Estimates, from a fitted model

compound | ML-estimated modulus of compression [gigapascals]
Al8 Cu4 Sr1 is 97
Zr2Cr is 106
Co5 Fe1 La6 is 49.4
NdMnAsO0.98F0.02 is 74
Sm1.96Bi0.04Sn2O7 [Fd-3m] is 197
Zn3MoO6 is 106
H14 N16 Ni3 O12 is 21.2
As6 Cs1 Eu1 Fe4 Mn3 is 45.9
K2 Te3 Zr1 [C2/m] is 17.8
I2 Mn1 Nb1 O10 Sc1 is 69
calcium orthoarsenate is 89
Ge1 Ta3 is 200
Al2 B1 Se1 is 81
H5 O7 [P21/c] is 11.4
Ni1 Ru1 Si1 is 220
Zn0.592Cu0.148Fe0.18Mg0.08Al1.99O4 is 206